{"compound": "Co3Cr3Al2La2S13", "space_group": "Cmc21, no. 36", "method": "ML-r2SCAN and PBEsol+U", "static relative permittivity": 18.1}